ML-r2SCAN gives AlGaTeAu (space group P-3m1, #164) a (ρλ)_max (worst transport axis) of 133 ×10⁻¹⁶ Ω m².

ML-r2SCAN gives Zr3Ru4Ga (space group R-3m, #166) a (ρλ)_max (worst transport axis) of 17.4 ×10⁻¹⁶ Ω m².

ML-r2SCAN gives BiOTeSe2 (space group P4/nmm, #129) a (ρλ)_max (worst transport axis) of 482 ×10⁻¹⁶ Ω m².

ML-r2SCAN gives Pd3Ni4Pt (space group Pmma, #51) a (ρλ)_max (worst transport axis) of 10.4 ×10⁻¹⁶ Ω m².